Surrogate-model predictions

Gd2BiO2 (101) [I4/mmm] on NbRh3 (100) [Pm-3m] by estimated r²SCAN+rVV10 -> work of separation 2.35 J/m²